crystal & space group & theory & resistivity ρ at 300 K [μΩ-cm] \\
\hline
ScAu₂Mg & Fm-3m & ML-PBEsol + SOC & 15.3 \\
La2NiGa2 & C2/m & ML-PBEsol & 158 \\
ScNiPt₂ & Fm-3m & ML-r2SCAN & 17.7 \\
BaV₃NS₄ & P1 & ML-PBEsol & 185 \\
PrAlIr₄ & P6/mmm & ML-r2SCAN & 56 \\
LaAu₃B & P4mm & ML-r2SCAN & 31.2 \\
Sr₃Mn₂Ni₂Pd₁₂Pb₆ & P4/nmm & ML-r2SCAN & 44.6 \\
BaLa₂Ga₆ & Pm & ML-r2SCAN & 117 \\
La₆CoIr & Pnma & ML-r2SCAN & 228 \\
P3S4 & Ia-3d & ML-PBEsol + SOC & 59 \\
Nb₂YB₆ & P-3m1 & ML-r2SCAN & 11.9 \\
YPtAs & P63/mmc & ML-PBEsol + SOC & 48 \\